1. Ti2Rh2Ir2ZnPd (space group P-4m2): ML-r2SCAN elastic constant (C13) 200 GPa
2. Cu1 Fe1 Ge2 Lu1 (space group I-4m2): ML-r2SCAN elastic constant (C13) 78 GPa